Estimates for ideal, clean interfaces

formula	functional	remark	work of separation [J/m²]
Pm-3m HfIr3(111) on P6/mmm BaAg5(0001)	estimated r2SCAN+rVV10	-	2.9
P-4m2 Ga2AsP(001) [zincblende (100)]/Fm-3m KI(100) interface	estimated r2SCAN+rVV10	-	0.3
Cmcm VB(001) on Pnma NiGe(011)	estimated r2SCAN+rVV10	-	3.2
Fm-3m Pd(110)/Fm-3m K2Pt(110) interface	estimated r2SCAN+rVV10	this method failed a lab check: work of separation	1.8
Fm-3m Cu(111) on P4/mmm MnIr(101)	estimated r2SCAN+rVV10	-	3.5
Fd-3m YRh2(111)/P4/mbm Nb3B2(111) interface	estimated r2SCAN+rVV10	-	3.9
P2_1/m Bi2In4S9(100)/C2/m In2Si2O7(110) interface	estimated r2SCAN+rVV10	-	0.5
P42/mnm MgF2(100) on Pbcn AlTaO4(010)	estimated r2SCAN+rVV10	-	1.1